Rough figures, taken from calculations and perturbed at random.

With the approximate hybrid DFT (HSE06) functional, the (0/-1) charge transition level above the VBM for a defect pair of Mg substituting for Ga and Zn substituting for Ga in GaN works out to about 0.16 eV.
Evaluating the work of adhesion W$_{ad}$ for rigid separation for a film of crystalline WN on HfSiO$_4$, with 2 O/nm² at the interface (remark: a learned potential made the glass) with approximate DFT (r2SCAN) gives about 2.52 J/m².
The approximate r2SCAN with HSE06 band edges value of the n-type Schottky barrier height for a film of HfW$_2$ on GaN(10$\bar{1}$0) (remark: this method failed its lab check) is 0.78 eV.
Evaluating the barrier to long-range migration in three dimensions for $\mathrm{Ge_{i}}$ diffusion in 3C-CSi (q = 0) with approximate hybrid DFT (HSE06) gives 1.84 eV.
Our approximate DFT (r2SCAN) estimate of the segregation energy from bulk GaAs for Zn in place of Al or Ga at the interface of Al0.25Ga0.75As on GaAs(001) (0.78×10¹⁴ per cm²) is about 0.02 eV.
Estimated conduction band discontinuity ΔE$_c$ (positive if higher in GeO$_2$) for the tetragonal GeO$_2$(100)/Bi$_4$Si$_3$O$_{12}$(110) heterointerface (approximate r2SCAN+rVV10 with HSE06 band edges): -2.06 eV.
In this work, the conduction band discontinuity ΔE$_c$ (positive if higher in Si$_{0.15625}$Ge$_{0.84375}$) for the Si$_{0.3125}$Ge$_{0.6875}$/Si$_{0.15625}$Ge$_{0.84375}$ heterojunction grown on Ge(001) at the approximate HSE06+SOC level is 0.35 eV.
For the GeBi$_2$Te$_4$/phosphorene vdW heterojunction, we find the approximate r2SCAN+rVV10 with HSE06 band edges conduction band discontinuity ΔE$_c$ (positive if higher in GeBi$_2$Te$_4$) to be about -0.58 eV.
With exchange and correlation described by approximate DFT (r2SCAN), the ΔE relative to the closest pair (lowest found, q = -1, d = 4.44 Å) for a defect pair of O substituting for S and P substituting for S in 2H-MoS$_2$ (P6$_3$/mmc, #194) is about -0.1 eV.
System: PtSTe on SnS; functional: approximate r2SCAN+rVV10 with HSE06 band edges; conduction band discontinuity ΔE$_c$ (positive if higher in PtSTe): -1.62 eV.
Based on approximate DFT (r2SCAN), the segregation energy from bulk Si$_{0.5}$Ge$_{0.5}$ for S in place of Ge or Si at the interface of Si0.5Ge0.5 on Si(111) (1.95×10¹⁴ per cm²) (remark: the alloy is an ordered stand-in) is estimated at about -0.14 eV.
Note on a film of Ti$_3$W on SiO$_2$ (remark: a learned potential made the glass): work of adhesion W$_{ad}$ for rigid separation with approximate DFT (r2SCAN) is 2.6 J/m².
For a defect pair of O substituting for N and O at an interstitial site in β-N$_4$Si$_3$ (P6$_3$/m, #176) (remark: the host may rearrange around O_N(0)), the approximate hybrid DFT (HSE06) E$_b$ (positive means attraction) for neutral defects is 3.84 eV.
We consider a defect pair of S substituting for N and a Ga vacancy defect in GaN (remark: S_N–v_Ga can rearrange into a lower defect), for which the approximate DFT (r2SCAN) (0/-1) charge transition level above the VBM is about 0.88 eV.
Applied to a defect pair of Mg substituting for Zr and Ti substituting for Zr in monoclinic O$_2$Zr, approximate PBE0 gives the E$_b$ (positive means attraction) for ($\mathrm{Mg_{Zr}}$–$\mathrm{Ti_{Zr}}$)′′ from $\mathrm{Mg_{Zr}}$′′ + $\mathrm{Ti_{Zr}}^{×}$ as about 0.38 eV.
With exchange and correlation described by approximate hybrid DFT (HSE06), the barrier to long-range migration in three dimensions for Mg migration by the vacancy mechanism in ZnS (F-43m, zinc-blende, on Zn's site, paired with a vacancy of Zn, charge -2) is 1.53 eV.
